A fitted model's guesses:

We ran ML-r²SCAN on the Gd3Si5/ZnO (000-1) metal-semiconductor junction and found that its interface energy per unit area is -3.69 J/m^2.
We ran ML-r²SCAN on the PtAl2/Ge (001) metal-semiconductor junction and found that its interface energy per unit area is 0.97 J/m^2.